In0.3125Al0.6875P/Al0.3125Ga0.6875As0.9375Sb0.0625 on GaSb(110) by ML-HSE06 + SOC (remark: this method failed a lab check) -> electron barrier from the first layer into the second -0.29 eV
amorphous Si60La35Lu5 oxide by ML-r2SCAN+rVV10 (remark: a learned potential made the glass) -> Young's modulus 74 GPa
ordered BeTe0.5Se0.5 [P-4m2, tetragonal] by ML-r2SCAN+rVV10 (remark: without LO-TO splitting) -> highest zone-center phonon 560 cm⁻¹
La3Y2AgO7 [P2, monoclinic] by ML-r2SCAN -> formation energy -3.31 eV per atom
BiPb on amorphous Al2O3 by ML-r2SCAN (remark: a learned potential made the glass) -> unrelaxed work of separation 0.23 J/m²
Eu4SnSi [R-3m], (0001) surface by an ML model of the study of adsorption in HSE06 (starting from r2SCAN's structures) -> adsorption energy of S by HSE06 -2.70 eV
amorphous Al72Sr22Si6 oxide by ML-r2SCAN+rVV10 (remark: a learned potential made the glass) -> density 3.33 g/cm³
BaZr2ZnTe3S3 [P-1], Nb on Zr's site, in the growth that favours it most by ML-r2SCAN+rVV10 with HSE06 band edges (remark: further charges may be stable) -> formation energy with Fermi level in mid gap 0.79 eV
Sn6TiO8 [I422, tetragonal] by ML-r2SCAN+U -> bulk modulus 34.3 GPa
In0.25Al0.75As/ZnS0.125Se0.8125Te0.0625 on GaAs(001) by ML-HSE06 + SOC (remark: this method failed a lab check) -> hole barrier from the first layer into the second 0.57 eV
RuAl(110) on Al2O3(11−20) (corundum structure) by ML-r2SCAN+rVV10 with HSE06 band edges -> electron barrier 3.40 eV
Zr2PdO6 [P21/c, monoclinic] by ML-r2SCAN -> formation energy -2.59 eV per atom
Sc4ZrIn2 [Cm, monoclinic] by ML-r2SCAN -> shear modulus 38.8 GPa
MnAlFe2Ni2Te4O2 [Pmn21], O vacancy by ML-DD-RSH-CAM (remark: further charges may be stable) -> transition level above valence band (+1/0) 0.46 eV
monolayer MoSe2 on Pd(110) by ML-r2SCAN+rVV10 -> unrelaxed work of separation 1.47 J/m²
La2Hf2O5Se2 [I4/mmm, tetragonal] by ML-r2SCAN -> bulk modulus 109 GPa
lanthanum oxide fluoride [R-3m, rhombohedral], neutral vacancy on the O sublattice (V_O), oxygen chemical potential at its upper limit by ML-r2SCAN -> formation energy 6.81 eV
Cs17Cu7Pb2F35 [Cmce, orthorhombic] by ML-r2SCAN -> electron effective mass 22.2 electron masses
KAlF4 [P21/m], Al on F's site by ML-r2SCAN with HSE06 band edges (remark: further charges may be stable) -> transition level above valence band (0/-1) 7.31 eV
BGeO3Cl [C2/m, monoclinic] by ML-r2SCAN -> mean lattice thermal conductivity with one isotope of each element at 300 K by the Boltzmann equation in r2SCAN 4.3 W/(m K)
copper(I) bromide (110) (F-43m)/germanium(100) (Fd-3m) interface by ML-r2SCAN+rVV10 with HSE06 band edges -> valence offset (film less substrate) -1.06 eV
Ga4GeP2S [I-42m, tetragonal], (102) face by ML-r2SCAN+rVV10 -> ionization energy 5.39 eV
Tl4Hg4S11 [R3], (0001) surface by ML-r2SCAN+rVV10 -> ionization energy 5.17 eV
BaInMoF6 [P-3, trigonal] by ML-r2SCAN+U (remark: without LO-TO splitting) -> highest zone-center phonon 484 cm⁻¹
Ge24As32Te21S23 glass by ML-r2SCAN (remark: a learned potential made the glass) -> static dielectric constant 14.7
barium sulfide (100) (Fm-3m) covered by rubidium oxide (100) (Fm-3m) by ML-r2SCAN+rVV10 (remark: this method failed a lab check) -> work of separation 0.28 J/m²
Nb3Au2 on Ge(110) by ML-r2SCAN with HSE06 band edges (remark: this method failed a lab check) -> electron barrier 0.57 eV
amorphous Sn74S26 oxide by ML-r2SCAN+rVV10 (remark: a learned potential made the glass) -> density 5.36 g/cm³
ruthenium diboride/cadmium telluride (001) stack by ML-r2SCAN with HSE06 band edges (remark: this method failed a lab check) -> electron barrier 0.32 eV
LaTiSnRu3 [Amm2, orthorhombic], neutral vacancy on the Ru sublattice (V_Ru), ruthenium chemical potential at its upper limit by ML-r2SCAN -> formation energy 0.38 eV
LaNi6Ga4 [P-6m2, hexagonal] by ML-r2SCAN -> plasma frequency 3.43 eV
rhenium(10-10) (P63/mmc) contact on NiSi3P4(100) (I-42m) by ML-r2SCAN+rVV10 with HSE06 band edges (remark: this method failed a lab check) -> electron barrier 0.52 eV